# A fitted model's guesses for materials that may not exist

compound & symmetry & theory & real part of the complex refractive index at 589 nm \\
\hline
Li2BaSiTe4 & I-42m & an ML model of an independent-particle absorption spectrum (r2SCAN, shifted to HSE06's gap) & 2.74 \\
orthorhombic YNaF₄ & Pnma, no. 62 & ML-r2SCAN shifted to the HSE06 gap & 1.48 \\
monoclinic Rb₆Mg₆Ni₂Te₁₁PbAu₂ & P2₁/c, no. 14 & ML-r2SCAN+rVV10 shifted to the HSE06 gap & 2.86 \\
triclinic MgInF₅ & P1̄, no. 2 & ML-r2SCAN shifted to the HSE06 gap & 1.42 \\
triclinic ZnSrF₄ & P1, no. 1 & ML-r2SCAN shifted to the HSE06 gap & 1.48 \\
orthorhombic PrV₆Zn₈GaO₂₆ & Pnma, no. 62 & ML-r2SCAN shifted to the HSE06 gap & 2.13 \\
tetragonal AgMg₂YTe₄ & I4̄2m, no. 121 & ML-r2SCAN+rVV10 shifted to the HSE06 gap & 2.67 \\
rhombohedral RbNa₂At₃ & R3̄m, no. 166 & ML-r2SCAN+rVV10 shifted to the HSE06 gap & 1.97 \\